Machine-learning estimates, not calculations

ThO₂(110) with a Sr(111) overlayer
functional: ML-predicted r²SCAN+rVV10
remark: this method failed a lab check: a work of adhesion's change between two substrates
work of separation W_sep: 0.9 J/m²

Pm-3m BaNbO3(110) on F-43m InP(110)
functional: ML-predicted r²SCAN+rVV10
remark: this method failed a lab check: work of separation
work of separation W_sep: 1.3 J/m²

LuPO₄(110) (I4₁/amd) covered by Ta(110) (Im3̄m)
functional: ML-predicted r²SCAN+rVV10
remark: this method failed a lab check: work of separation
work of separation W_sep: 1.4 J/m²

CoSi₂(111) (Fm3̄m) covered by LiZn(111) (Fd3̄m)
functional: ML-predicted r²SCAN+rVV10
work of separation W_sep: 2 J/m²

I4/mmm TaNi2(112) on Pm-3m Sr3BiN(110)
functional: ML-predicted r²SCAN+rVV10
remark: this method failed a lab check: work of separation
work of separation W_sep: 2.9 J/m²

SiC(110) (F4̄3m) covered by Bi₂OS₂(001) (P4/nmm)
functional: ML-predicted r²SCAN+rVV10
work of separation W_sep: 1.3 J/m²

Pm-3m LaPd3(110) on Fm-3m Pd(100)
functional: ML-predicted r²SCAN+rVV10
work of separation W_sep: 3.4 J/m²

Sr₂In₂O₅(100) (Ima2) covered by NiSb(101̄1) (P6₃/mmc)
functional: ML-predicted r²SCAN+rVV10
remark: this method failed a lab check: work of separation
work of separation W_sep: 2 J/m²

R-3m Sb(01-15) on P63/mmc Re(10-10)
functional: ML-predicted r²SCAN+rVV10
work of separation W_sep: 2.4 J/m²

I41/amd YVO4(100) on Fm-3m ZrO2(111)
functional: ML-predicted r²SCAN+rVV10
work of separation W_sep: 1.2 J/m²

I-42d AgAlTe2(103) on P63/mmc InGaO3(0001)
functional: ML-predicted r²SCAN+rVV10
work of separation W_sep: 1.3 J/m²

In₂Si₂O₇(110) (C2/m) covered by FePt(101) (P4/mmm)
functional: ML-predicted r²SCAN+rVV10
remark: this method failed a lab check: work of separation
work of separation W_sep: 1.3 J/m²